A fitted model's guesses for real and hypothetical materials:

Calculations on Ti₂Pr₂O₅S₂ (space group I4/mmm) with ML-r2SCAN meta-GGA (remark: 4f levels left out) yield an estimated direct gap E_g^dir of 1.27 eV.
With ML-DFT-LDA, we obtain for BZr₆Bi₄ (space group Cmcm) a net spin moment of 0.000 μ_B/atom.
Calculations on Zn3V2O8 (space group Cmce) (at 300 K) with ML-r2SCAN meta-GGA yield a lattice thermal conductivity κ_l in the c direction of 3.6 W/m-K.
Calculations on Sr₂SiSe₄ (space group Ama2) with ML-r2SCAN+rVV10 shifted to the HSE06 gap yield an α at 589 nm (direct transitions only) of 0.0 per μm.